Surrogate-model predictions

When a film of P-4m2 AlInAs2(100) [zincblende (110)] on R-3m Ba2NF(10-14) is calculated with ML-estimated r²SCAN+rVV10, the work of separation is 0.87 J/m².
We ran ML-estimated r²SCAN+rVV10 on Fm-3m PrH2(111) on C2/m MgMoO4(110) (remark: this method failed a lab check: work of separation) and found that its work of separation is 1.01 J/m².
When a film of I-42d AgGaTe2(110) on Fm-3m RbI(110) is calculated with ML-estimated r²SCAN+rVV10, the work of separation is 0.23 J/m².
We ran ML-estimated r²SCAN+rVV10 on a film of Im-3m W(100) on P63/m PrBr3(11-20) (remark: this method failed a lab check: work of separation) and found that its work of separation is 0.84 J/m².
We ran ML-estimated r²SCAN+rVV10 on R-3m PdCoO2(01-15) on P63/mmc LiNbO2(0001) (remark: this method failed a lab check: work of separation) and found that its work of separation is 1.96 J/m².
We ran ML-estimated r²SCAN+rVV10 on a film of P63/mmc Mo2GaC(10-12) on R3m NiS(11-20) and found that its work of separation is 2.08 J/m².
We ran ML-estimated r²SCAN+rVV10 on I-42m Cu2CdSiTe4(103) on I-42d AgAlSe2(103) and found that its work of separation is 0.91 J/m².
When a film of Pmmn Cu3Al(001) on Pm-3m ScAl3(111) is calculated with ML-estimated r²SCAN+rVV10, the work of separation is 2.82 J/m².
We ran ML-estimated r²SCAN+rVV10 on a film of I4/mmm Ca2ZnN2(001) on I41/a CaMoO4(001) and found that its work of separation is 0.96 J/m².
We ran ML-estimated r²SCAN+rVV10 on a film of P63/mmc Ru(10-11) on P-3m1 Ag2F(10-10) and found that its work of separation is 2.22 J/m².
When a film of Fd-3m ZnAl2O4(110) on Pnma LaGaO3(100) is calculated with ML-estimated r²SCAN+rVV10, the work of separation is 3.21 J/m².
When I41/a SrZnF4(001) on Pnma CaSnO3(100) is calculated with ML-estimated r²SCAN+rVV10, the work of separation is 1.44 J/m².
When a film of Im-3m Mo(100) on Fm-3m Yb(100) is calculated with ML-estimated r²SCAN+rVV10, the work of separation is 2.35 J/m².
When a film of P-3m1 Ta2C(01-11) on P63/mmc WSe2(0001) is calculated with ML-estimated r²SCAN+rVV10 (remark: this method failed a lab check: work of separation), the work of separation is 1.01 J/m².
We ran ML-estimated r²SCAN+rVV10 on a film of P6/mmm HfB2(10-11) on Fm-3m InTe(100) and found that its work of separation is 1.48 J/m².
We ran ML-estimated r²SCAN+rVV10 on Pnnm CrB4(001) on P-31m Ta2N(11-2-1) and found that its work of separation is 4.54 J/m².
We ran ML-estimated r²SCAN+rVV10 on a Mo(110)/Ta2B(101) stack (remark: this method has passed no lab check, and failed one on pairs that react) and found that its work of separation is 4.92 J/m².
We ran ML-estimated r²SCAN+rVV10 on a film of Pm-3m LaSn3(100) on Fm-3m BaF2(110) (remark: this method failed a lab check: work of separation) and found that its work of separation is 0.65 J/m².
We ran ML-estimated r²SCAN+rVV10 on an Ir(001)/BaO(110) stack (remark: this method failed a lab check: a work of adhesion's change between two substrates) and found that its work of separation is 1.62 J/m².
We ran ML-estimated r²SCAN+rVV10 on a film of Fm-3m Na2O(110) on Pnma LaGaO3(001) and found that its work of separation is 1.68 J/m².
We ran ML-estimated r²SCAN+rVV10 on P-3m1 Zr5Te6(10-11) on Fm-3m ErSb(100) and found that its work of separation is 0.65 J/m².
We ran ML-estimated r²SCAN+rVV10 on a film of Pm-3m Sr3SnO(110) on Fm-3m Au(110) and found that its work of separation is 2.12 J/m².
We ran ML-estimated r²SCAN+rVV10 on a film of I4/mmm WSi2(001) on C2/c Pd5B2(201) and found that its work of separation is 3.65 J/m².
When P3121 Te(10-10) on I-42m Cu2CdSnTe4(101) is calculated with ML-estimated r²SCAN+rVV10, the work of separation is 0.38 J/m².
We ran ML-estimated r²SCAN+rVV10 on a film of P6/mmm SrPd5(0001) on P63/mmc K3Sb(0001) (remark: this method failed a lab check: work of separation) and found that its work of separation is 1.35 J/m².
We ran ML-estimated r²SCAN+rVV10 on a film of P42/mnm CrO2(100) on Fm-3m NaBr(100) (remark: this method failed a lab check: work of separation) and found that its work of separation is 0.41 J/m².
We ran ML-estimated r²SCAN+rVV10 on a film of Pm-3m LuMg(100) on Fdd2 Ba3P4(010) (remark: this method failed a lab check: work of separation) and found that its work of separation is 1.88 J/m².
When a film of Fm-3m LaMg3(100) on Fm-3m Rh(110) is calculated with ML-estimated r²SCAN+rVV10, the work of separation is 4.18 J/m².
We ran ML-estimated r²SCAN+rVV10 on a film of Pm-3m PrMg(100) on Fm-3m NaH(100) (remark: this method failed a lab check: work of separation) and found that its work of separation is 0.47 J/m².
When Hf(0001) on ScPO4(100) (zircon structure) is calculated with ML-estimated r²SCAN+rVV10 (remark: this method failed a lab check: a work of adhesion's change between two substrates), the work of separation is 1.32 J/m².
When I4/mmm Pt2Si(101) on P63/mcm Hf5Ge3(0001) is calculated with ML-estimated r²SCAN+rVV10, the work of separation is 3.7 J/m².
We ran ML-estimated r²SCAN+rVV10 on a film of Fd-3m NdMg2(111) on Pm-3m PdCu3(111) and found that its work of separation is 2.69 J/m².